Learned estimates of DFT results (not first-principles results)

We ran ML-DFT (r2SCAN) on dilute-limit Ba incorporation in rhodium (Rh) and found that its solution energy referenced to the solute's elemental chemical potential is 4.06 eV.
When Ta3Si on amorphous SiO2 is calculated with ML-DFT (r2SCAN) (remark: a learned potential made the glass), the work of adhesion Wad for rigid separation is 1.50 J/m2.
When monoclinic magnesium orthotellurate (Mg₃TeO₆) in C2/c is calculated with ML-DFT (r2SCAN), the electron effective mass is 0.45 m_0.
We ran ML-hybrid DFT (HSE06) on a H interstitial defect in cubic barium magnesium tungstate (Ba₂MgWO₆) in Fm-3m (remark: further charges may be stable) and found that its charge-state transition level (0/+) referenced to the VBM is 3.69 eV.
When P incorporated on the Si sublattice in monoclinic ordered ZnSiSb₀.₅As₁.₅ in C2 is calculated with ML-r2SCAN with HSE06 band edges (remark: further charges may be stable), the charge-state transition level (0/+) referenced to the VBM is 1.05 eV.
When Mg(OH)2 in Fd-3m is calculated with ML-r2SCANh, the high-frequency dielectric constant is 2.34.
We ran ML-HSE06+SOC on the Al₀.₅In₀.₅As/In₀.₁₈₇₅Al₀.₆₈₇₅Ga₀.₁₂₅As heterojunction on InP(001) (remark: this method failed a lab check) and found that its valence-band edge of In₀.₅Al₀.₅As above that of In₀.₁₈₇₅Al₀.₆₈₇₅Ga₀.₁₂₅As is -0.01 eV.
We ran ML-r2SCAN+rVV10 on a-Se₀.₅₁Sb₀.₃₆Ga₀.₁₃ (remark: a learned potential made the glass) and found that its gravimetric density is 5.24 g/cc.
When LaLuO3/Ba0.5Pb0.5ZrO3 on SrSnO3(001) is calculated with an ML model of a dielectric-dependent hybrid+SOC (remark: this method failed a lab check), the valence-band edge of LaLuO₃ above that of Ba₀.₅Pb₀.₅ZrO₃ is -0.07 eV.
When rhombohedral GaSr₂Ge₂As₃ in R-3m is calculated with ML-r2SCAN+rVV10, the compression modulus is 54 GPa.
When GaN(000-1) covered by IrGe is calculated with ML-r2SCAN with HSE06 band edges (remark: this method failed a lab check), the n-type Schottky barrier height is 0.90 eV.
We ran ML-DFT (r2SCAN) on the (210) surface of Ga4AsSb3 in P-43m and found that its surface energy γ is 0.74 J/m2.